# Approximate values from a learned model for known or invented materials (not first-principles results)

When Al4Mg3Sn in P-3m1 is calculated with ML-DFT-LDA, the bulk elastic modulus is 63 GPa.
When Be7Ni7HgTe15 in P21 is calculated with ML-HSE06 hybrid DFT, the estimated energy gap is 0.88 eV.